Values estimated by a neural network for possibly hypothetical materials (not first-principles results)

Task: estimate the ML-r2SCAN+rVV10 with HSE06 band edges result for orthorhombic CoB (210) on a monoclinic Sc2Si2O7 (010) substrate (remark: this method failed a lab check).
Answer: p-type Schottky barrier height 3.67 eV

Q: What does ML-r2SCAN meta-GGA give for Sr2YHfGa6 in P2_1/c?
A: The worst-axis resistivity scaling figure of merit ρ_0 × λ is 62 ×10⁻¹⁶ Ω m².

Task: estimate the ML-r2SCAN+rVV10 result for Ir (111) in contact with Nb2C (01−12).
Answer: interlayer distance at the interface 1.99 angstrom

Q: What does ML-r2SCAN meta-GGA give for Ge3PdN in Pm-3m?
A: The elastic constant C11 is 216 GPa.

Task: estimate the ML-r2SCAN+rVV10 result for SrV2O2F8 in P-1 (at 300 K).
Answer: ω at 50% κ_ph accumulation 55.1 1/cm

Task: estimate the ML-r2SCAN+U result for Mn2FeGaO6 in P1.
Answer: vibrational free energy at 600 K -34 meV/atom

Q: What does ML-r2SCAN meta-GGA give for Sc2Ti5MoN8 in P6_3/mmc?
A: The DOS at E_F is 0.336 per eV per atom.

Q: What does ML-r2SCAN meta-GGA give for CsYO2 in R-3m?
A: The average phonon frequency is 232 1/cm.

Q: What does ML-r2SCAN+rVV10 give for Fd-3m C(110) on Fm-3m YP(100)?
A: The d_min (film–substrate) is 1.94 angstrom.

Q: What does ML-r2SCAN+rVV10 give for Cu2NiSnGe2Te6 in P4mm?
A: The elastic constant C33 is 86 GPa.

Q: What does ML-r2SCAN meta-GGA give for Ba6Mg2Al23Ni3Ir4 in P2?
A: The imaginary part of the dielectric constant at a wavelength of 633 nm is 21.9.

Q: What does ML-HSE06 hybrid DFT give for Li6Nb14Al2ZnSnO44 in P1?
A: The predicted minimum direct energy gap is 4.38 eV.